Estimated by a model fitted to DFT

{"compound": "P63/mmc Co(10-11) on Fm-3m NiSi2(111)", "method": "ML-r2SCAN+rVV10", "work of separation [J/m2]": 3.5}
{"compound": "B-terminated ScB2(0001) with a Li(110) overlayer", "method": "ML-r2SCAN+rVV10", "remark": "this method has passed no lab check, and failed one on pairs that react", "work of separation [J/m2]": 4.2}
{"compound": "tetragonal Hf2Si(001) on cubic LaMg(100)", "method": "ML-r2SCAN+rVV10", "work of separation [J/m2]": 2.5}
{"compound": "CuAu-type NbIr(101) on monoclinic Cu6Sn5(001)", "method": "ML-r2SCAN+rVV10", "work of separation [J/m2]": 2.9}
{"compound": "cubic Co2MnSi(111) on face-centered cubic Pt(100)", "method": "ML-r2SCAN+rVV10", "work of separation [J/m2]": 5}
{"compound": "Pm-3m FeNi3(111) on R-3m PdCoO2(01-15)", "method": "ML-r2SCAN+rVV10", "work of separation [J/m2]": 2.4}
{"compound": "SiO2(001) (P4_12_12) on orthorhombic Pb3O4(100)", "method": "ML-r2SCAN+rVV10", "work of separation [J/m2]": 1.8}
{"compound": "orthorhombic Cs2S3(010) on orthorhombic GeSe(001)", "method": "ML-r2SCAN+rVV10", "work of separation [J/m2]": 0.3}
{"compound": "body-centered cubic W(100) on cubic SiGe(110)", "method": "ML-r2SCAN+rVV10", "remark": "this method failed a lab check: work of separation", "work of separation [J/m2]": 4.3}
{"compound": "hexagonal SrAg5(10-10) on cubic CoO(100)", "method": "ML-r2SCAN+rVV10", "remark": "this method failed a lab check: work of separation", "work of separation [J/m2]": 0.9}
{"compound": "hexagonal BaAg5(10-10) on cubic HfN(100)", "method": "ML-r2SCAN+rVV10", "work of separation [J/m2]": 1.6}
{"compound": "I-4 ZnIn2Te4(100) on Fm-3m BaS(100)", "method": "ML-r2SCAN+rVV10", "work of separation [J/m2]": 0.3}